CrNbO4 (C2/m)
functional: ML-r2SCAN+U
hole mass: 5.9 m_e

amorphous Mo56Al44 oxide
functional: ML-r2SCAN+rVV10
remark: a learned potential made the glass
formation energy: -2.62 eV/atom

barium hafnium vanadium oxide BaHfV₂O₈ (C2/m, No. 12), (20-1) slab, from the bulk band edges
functional: ML-r2SCAN meta-GGA
ionization energy: 8.08 eV

crystalline Os gate on a-HfSiO₄
functional: ML-r2SCAN meta-GGA
remark: a learned potential made the glass
unrelaxed work of separation: 0.84 J/m²

bilayer NiI2
functional: ML-r2SCAN+rVV10
remark: this method failed a lab check
work of separation: 0.228 J/m²

Er1 Lu1 Ni2 Pr2 Si4(112) slab (P4/nmm, No. 129)
functional: ML-r2SCAN meta-GGA
surface energy: 1.38 J/m²

Rb2Zn21O22 (P1)
functional: ML-r2SCAN+rVV10
bulk modulus: 122 GPa

amorphous Zr₂₄.₄Zn₆.₂Ga₅.₈O₆₃.₆
functional: ML-r2SCAN+rVV10
remark: a learned potential made the glass
density: 5.47 g/cm³